Q: What does ML-r²SCAN+U give for Ni2Si(P2O7)2 (C2/c)?
A: The μ_0M_s is 0.010 T.

Task: estimate the ML-r²SCAN+U+rVV10 result for FeI4 (P21/c).
Answer: T_CW -54 K

Q: What does ML-r2SCAN give for AlHS (P6_3/mmc)?
A: The density-of-states mass of conduction electrons is 0.98 m0.

Task: estimate the ML-r2SCAN result for the (101) face of cobalt oxyfluoride (P2/m) (from the bulk band edges).
Answer: conduction band minimum below the vacuum level 6.25 eV

Task: estimate the ML-r2SCAN result for Sr2LaSc3Al18 (P-6m2).
Answer: N(E_F) 0.385 per eV per atom

Q: What does ML-r2SCAN give for ordered Ti2Si2.25Sn0.75O (P6_3/mmc)?
A: The lowest volume plasmon energy E_p is 17.5 eV.

Q: What does ML-r²SCAN+rVV10 give for Nd4Sb3 (I-43d)?
A: The bulk modulus B is 67 GPa.

Task: estimate the ML-DD-r²SCANH with spin-orbit coupling result for Hg2SiTe4 (I-4).
Answer: E_g^dir − E_g (DD-r2SCANH) 0.002 eV